Learned estimates of DFT results (not calculations).

According to ML-DFT (r2SCAN), the (021) surface of NbRh6Zn5 (Cmmm) has an adsorption energy of H2O by r2SCAN of -0.7 eV.

According to an ML model of the study of adsorption in HSE06+D4 (starting from r²SCAN+rVV10's structures), a (11-20) slab of rhombohedral ordered Sn0.25Ge0.75Se (R3m, No. 160) has an adsorption energy of S by HSE06+D4 of 0.3 eV.

According to ML-DFT (r2SCAN), a (1 0 1) slab of monoclinic La2Co2Be (C2/c, No. 15) has an adsorption energy of C by r2SCAN of 1.6 eV.

According to ML-DFT (r2SCAN), the (112) surface of MnAl3 (I4/mmm) has an adsorption energy of Cl by r2SCAN of -1.2 eV.